Estimated by a model fitted to DFT

1. diamond-cubic Ge (Fd-3m), interstitial H next to interstitial K: surrogate hybrid DFT (HSE06) (remark: shallow levels aren't counted) (2+/0) charge transition level above the VBM 0.04 eV
2. α-quartz SiO2 (P3221), I on O's site next to a vacancy of Si: ML-estimated hybrid DFT (HSE06) (remark: shallow levels aren't counted) (2+/1+) charge transition level above the VBM 1.79 eV
3. monoclinic ZrO2 (P21/c), C on O's site next to Sn on Zr's site: ML-estimated hybrid DFT (HSE06) (remark: shallow levels aren't counted) (6+/4+) charge transition level above the VBM 1.97 eV
4. orthorhombic hafnium(IV) oxide (Pca2$_{1}$), complex formed by iron replacing hafnium and carbon replacing oxygen: ML-predicted hybrid DFT (HSE06) (remark: shallow levels aren't counted) (2+/1+) charge transition level above the VBM 3.23 eV
5. monoclinic gallium sesquioxide, complex formed by cadmium replacing gallium and aluminum replacing gallium: ML-estimated hybrid DFT (HSE06) (remark: shallow levels aren't counted) acceptor ionization energy (0/1-) 0.95 eV
6. bixbyite In2O3 (Ia-3), Mo on In's site next to Si on In's site: estimated hybrid DFT (HSE06) (remark: shallow levels aren't counted) (3+/2+) charge transition level above the VBM 2.28 eV
7. 2H-tungsten(IV) sulfide, complex formed by hydrogen in an interstitial position and zinc replacing tungsten: estimated hybrid DFT (HSE06) (remark: shallow levels aren't counted) acceptor ionization energy (0/1-) 0.11 eV
8. wurtzite GaN (P63mc), K on Ga's site next to Mg on Ga's site: ML-estimated hybrid DFT (HSE06) (remark: shallow levels aren't counted) acceptor ionization energy (0/1-) 0.79 eV
9. MgO (Fm-3m), Al on Mg's site next to Hf on Mg's site: surrogate hybrid DFT (HSE06) (remark: shallow levels aren't counted) (1+/0) charge transition level above the VBM 6.36 eV
10. zircon (ZrSiO$_{4}$), complex formed by a missing oxygen atom and boron replacing silicon: ML-estimated hybrid DFT (HSE06) (remark: shallow levels aren't counted) (1-/3-) charge transition level above the VBM 6.41 eV
11. diamond cubic Si (Fd-3m), interstitial Be next to interstitial Cr: ML-estimated hybrid DFT (HSE06) (remark: shallow levels aren't counted) (2+/1+) charge transition level above the VBM 0.01 eV
12. cubic Y2O3 (Ia-3), Ge on Y's site next to In on Y's site: estimated hybrid DFT (HSE06) (remark: shallow levels aren't counted) (1-/2-) charge transition level above the VBM 5.13 eV